# Machine-learning estimates for known or invented materials

Calculations on C16H26Cl2CoV2O2 (P-1) with ML-r2SCAN+rVV10 yield an electron density of states mass of 12.4 m_e.

With ML-DFT-r2SCAN, we obtain for Bi2ZnB2Te7 (P-1) an electron density of states mass of 0.66 m_e.

With ML-r2SCAN+rVV10, we obtain for Na2FCl (R-3m) an electron density of states mass of 0.46 m_e.

With ML-DFT-r2SCAN, we obtain for the silver magnesium terbium fluoride Ag2MgTbF7 (Imm2) an electron density of states mass of 0.56 m_e.

With ML-DFT-r2SCAN, we obtain for RaNbAsO6 (P312) an electron density of states mass of 0.84 m_e.

Calculations on GeScN2 (C2/m) with ML-DFT-r2SCAN yield an electron density of states mass of 1.20 m_e.

With ML-DFT-r2SCAN, we obtain for LaMnAsO6 (P312) an electron density of states mass of 10.9 m_e.

Calculations on LiInP2O7 (P21) with ML-r2SCAN+U yield an electron density of states mass of 0.57 m_e.